# Neural-network predictions for possibly hypothetical materials

a-Se-Si-S-Ga (25 at.% Si, 18 at.% S and 13 at.% Ga, balance Se) by ML-r2SCAN+D3 (remark: a learned potential made the glass) => estimated gap without tail states 2.23 eV
amorphous As43Si9Se48 by ML-HSE06 (remark: a learned potential made the glass) => estimated gap without tail states 2.23 eV
a-GeSrON (31.8 at.% Ge, 3.1 at.% Sr, 61.8 at.% O and 3.3 at.% N) by ML-r2SCAN (remark: a learned potential made the glass) => estimated gap with tail states 3.12 eV
amorphous Si13B5Se63Te19 by ML-r2SCAN+D3 (remark: a learned potential made the glass) => estimated gap without tail states 1.50 eV
amorphous Ga31Ge6Te63 by ML-HSE06 (remark: a learned potential made the glass) => estimated gap without tail states 1.54 eV
amorphous Ga29Sb11Se60 by ML-HSE06 (remark: a learned potential made the glass) => estimated gap without tail states 2.32 eV
a-Se-As-Ge (28 at.% As and 10 at.% Ge, balance Se) by ML-HSE06 (remark: a learned potential made the glass) => estimated gap without tail states 2.30 eV
a-As-S-Se (43 at.% S and 9 at.% Se, balance As) by ML-HSE06 (remark: a learned potential made the glass) => estimated gap without tail states 2.41 eV
a-Si-Sr-O (cation ratio Si:Sr = 96:4) by ML-r2SCAN (remark: a learned potential made the glass) => estimated gap with tail states 4.79 eV
a-Se-Te-Si (31 at.% Te and 16 at.% Si, balance Se) by ML-r2SCAN+D3 (remark: a learned potential made the glass) => estimated gap without tail states 1.38 eV
a-Te-Sb-S (35 at.% Sb and 8 at.% S, balance Te) by ML-r2SCAN+D3 (remark: a learned potential made the glass) => estimated gap without tail states 0.99 eV
amorphous lanthanum silicon titanium oxide (La0.69Si0.26Ti0.05O1.655) by ML-HSE06 (remark: a learned potential made the glass) => estimated gap with tail states 5.17 eV